Surrogate-model predictions

* silicon, As on the Si sublattice in the first coordination shell of O substituting for Si: ML-HSE06 fixed-charge binding energy for As_Si(+1) + O_Si(0) → As_Si–O_Si(+1) 1.24 eV
* InGaZnO4 (P2/m), single Hf atom replacing Ga and the Ti_Zn substitutional defect side by side, an ordered alloy: estimated HSE06 Fermi-level-dependent binding energy at the conduction band's bottom -0.44 eV
* bixbyite In2O3, nearest-neighbor pair of substitutional silicon on the indium sublattice and a Lu_In substitution: ML-estimated HSE06 pair binding energy at total charge +1 0.16 eV
* 4H-SiC (P63mc), nearest-neighbour pair of one P atom in place of a host C atom and interstitial Na: estimated HSE06 stabilization energy of the pair in P_C(+1) + Na_i(+1) → P_C–Na_i(+2) -0.33 eV
* corundum (Al2O3), nearest-neighbour configuration of Cl occupying one O site and the Be interstitial: ML-estimated HSE06 binding energy (attraction positive) for Cl_O(-1) + Be_i(0) → Cl_O–Be_i(-1) 0.73 eV
* rhombohedral lanthanum aluminum oxide, strontium incorporated on the lanthanum sublattice complexed with a vanadium interstitial: surrogate HSE06 binding energy (isolated defects minus complex) for n-type limit, EF = Ec 0.08 eV
* bulk hexagonal BN, nearest-neighbor pair of Cl replacing a N atom and Al in place of one B atom: ML-HSE06 binding energy (positive if they attract) (between neutral defects) 2.27 eV
* monoclinic HfO2, Nb_Hf-Li_i complex: ML-HSE06 binding energy for Nb_Hf(-1) + Li_i(+1) → Nb_Hf–Li_i(0) 0.54 eV